Output of a DFT surrogate for possibly hypothetical materials (not simulated directly)

With an ML model of a dielectric-dependent hybrid + spin-orbit coupling, we obtain for the Ba<sub>0.5</sub>Ca<sub>0.5</sub>SnO<sub>3</sub>/BaHf<sub>0.5</sub>Sn<sub>0.5</sub>O<sub>3</sub> heterojunction, (001) orientation, at the in-plane lattice constant of SrZr<sub>0.5</sub>Hf<sub>0.5</sub>O<sub>3</sub> (remark: this method failed a lab check) a band offset VBM(first layer) − VBM(second layer) of -0.14 eV.
Calculations on Li replacing Mg (Li<sub>Mg</sub>) in Mg<sub>2</sub>Si<sub>2</sub>AsP<sub>3</sub> [C2] with ML-r2SCAN with HSE06 band edges (remark: further charges may be stable) yield an E(0/-1) - E<sub>VBM</sub> of 0.23 eV.
With ML-r2SCAN+rVV10, we obtain for a-Al<sub>0.55</sub>Ta<sub>0.28</sub>La<sub>0.13</sub>B<sub>0.04</sub>O<sub>1.78</sub> (remark: a learned potential made the glass) an E of 112 GPa.
Calculations on In on the Ge site (In<sub>Ge</sub>) in FeInGeSe<sub>4</sub> [I-4] with ML-r2SCAN+rVV10 with HSE06 band edges (remark: further charges may be stable) yield an E(0/-1) - E<sub>VBM</sub> of 0.61 eV.
With ML-r2SCAN+rVV10, we obtain for the Rb<sub>4</sub>TiTe<sub>4</sub> (201) surface [Pa-3] a surface energy per unit area of 0.27 J/m².
Calculations on a-Ge<sub>0.69</sub>C<sub>0.31</sub> (mass density 2.157 g cm⁻³) with ML-r2SCAN+rVV10 (remark: a learned potential made the glass) yield an energy of formation ΔE<sub>f</sub> of 0.43 eV per atom.
Calculations on single-layer SnS on an Ir(100) electrode with ML-r2SCAN+rVV10 with HSE06 band edges (remark: this method failed a lab check) yield an n-type SBH of 0.80 eV.
Calculations on S vacancy in CdBeS2 [Pna21] with ML-HSE06 (remark: further charges may be stable) yield an E(0/-1) - E<sub>VBM</sub> of 3.36 eV.